Crystal & Space group & Case & Theory & Result \\
\hline
IrLi$_4$O$_4$(110) surface & I4/m, No. 87 & - & ML-RPBE & E$_{ads}$(O) from RPBE 2.48 eV \\
Ga$_2$MgN$_4$Si(110) surface & Pmn2$_1$, No. 31 & - & an ML model of the study of adsorption in HSE06 (starting from r²SCAN's structures) & HSE06 ΔE$_{ads}$(H) -0.07 eV \\
HfTi2Si & Cmcm & (001) surface & ML-DFT-r2SCAN & ΔE$_{ads}$(NH$_3$) at the r²SCAN level -1.55 eV \\
GeHfNi(210) surface & Pnma, No. 62 & - & an ML model of the study of adsorption in HSE06+D4 (starting from r²SCAN's structures) & adsorption energy of sulfur from HSE06 with the D4 dispersion correction -2.37 eV \\
Te$_8$Y$_5$(010) surface & C2/m, No. 12 & - & ML-RPBE & RPBE adsorption energy of CO -0.49 eV \\
Ba$_4$In$_2$Sr(0001) surface & R$\bar{3}$m, No. 166 & - & ML-RPBE & E$_{ads}$(C) from RPBE 3.39 eV \\
tungsten disilicide(100) surface & Pmm2, No. 25 & - & ML-RPBE & RPBE adsorption energy of CO -1.63 eV \\
GaGe(221) surface & Pm$\bar{3}$n, No. 223 & - & ML-DFT-r2SCAN & ΔE$_{ads}$(CO) at the r²SCAN level -0.41 eV \\